| crystal | method | remark | ε(0) |
|---|---|---|---|
| amorphous Hf61Zr23Mg12W4 oxide | ML-r²SCAN | a learned potential made the glass | 19.5 |
| amorphous Si₂₇.₅Ge₁₀.₇O₃₂.₈N₂₉.₁ | ML-r²SCAN | a learned potential made the glass | 6.83 |